Estimated by a model fitted to DFT

We ran ML-estimated HSE on interstitial Al paired with vanadium in an interstitial position in corundum (alumina) and found that its binding energy E$_{b}$ ($\mathrm{Al_{i}}^{3+}$ + $\mathrm{vanadium_{i}}^{+}$ -> ($\mathrm{Al_{i}}$-$\mathrm{vanadium_{i}}$)$^{4+}$, isolated defects minus complex) is -0.49 eV.
When Si on the S site paired with Si substituting for W in 2H-WS2 in P63/mmc is calculated with estimated HSE06 (remark: shallow levels aren't counted), the (-1/-2) level measured from the valence band maximum is 0.97 eV.
We ran ML-predicted HSE06 on the nearest-neighbour configuration of the F_i defect and one Sr atom in place of a host Si atom in alpha-quartz SiO2 in P3221 (remark: shallow levels aren't counted) and found that its transition level above valence band (+2/+1) is 0.28 eV.
When the 1NN complex of the La-on-Sn substitution with the Ga-on-Sn substitution in tetragonal SnO is calculated with ML-HSE06, the binding energy for E_F pinned at the conduction band's bottom is 0.03 eV.
When O atom at an interstitial site carrying total charge 0 in diamond is calculated with ML-estimated r2SCAN, the migration energy is 3.51 eV.
When As migration by the interstitial mechanism in ZrO2 in P42/nmc (tetragonal, charge +3) is calculated with ML-r2SCAN, the long-range migration barrier is 1.93 eV.
We ran ML-predicted HSE06 on Zr substituting for Sn beside N substituting for O in rutile SnO2 and found that its binding energy (positive if they attract) (N_O(+4) + Zr_Sn(0) → N_O–Zr_Sn(+4)) is 0.3 eV.
We ran ML-HSE06 on Cd substituting for Hf paired with interstitial O in monoclinic HfO2 in P21/c and found that its energy gain upon Cd_Hf(0) + O_i(0) → Cd_Hf–O_i(0) is 1.38 eV.
When the first-neighbour pair formed by Ag on the Si sublattice and a single Cl interstitial in silicon is calculated with estimated HSE06, the energy released by the reaction Ag_Si(0) + Cl_i(+1) → Ag_Si–Cl_i(+1) is 0.87 eV.
When substitutional B on the C site as a nearest neighbour of a single Ru atom replacing C in 4H-SiC is calculated with ML-predicted HSE06 (remark: shallow levels aren't counted), the energy of the -1/-2 transition above the valence band top is 3.12 eV.
We ran surrogate HSE06 on a cobalt interstitial beside fluorine on the oxygen site in c-In2O3 (remark: shallow levels aren't counted) and found that its charge transition level (+3/+2) below the conduction band minimum is 1.08 eV.
We ran ML-predicted r2SCAN on interstitial Bi carrying total charge +3 in ZnTe in F-43m (zinc-blende) and found that its diffusion barrier is 1.3 eV.